Neural-network predictions for known or invented materials.

Within ML-r2SCAN meta-GGA, amorphous gold-tantalum-boron alloy (56 at.% Au, 18 at.% Ta and 26 at.% B) (remark: a learned potential made the glass) is found to have a density ρ of 14.89 g cm⁻³.

Within ML-r2SCAN+rVV10, a-Sn-In-W-Ge-O (cation ratio Sn:In:W:Ge = 37:32:27:4) (remark: a learned potential made the glass) is found to have a density ρ of 6.60 g cm⁻³.